These calculated values have been blurred a little, so none is exact

2H-WS2, molybdenum-hydrogen pair (Mo_{W}–H_{i}); approximate DFT-HSE06; complex binding energy (neutral pair from neutral constituents, energy released on pairing) 0.77 eV
zinc-blende InP (F-43m), C on P's site next to Zn on In's site; approximate DFT-HSE06 (remark: C_P–Zn_In(+2) can rearrange into a lower defect; the host may rearrange around C_P–Zn_In(+2)); complex binding energy (C_{P}^-1 + Zn_{In}^-1 + 4 h⁺ → (C_{P}-Zn_{In})^+2, energy released on pairing) 0.17 eV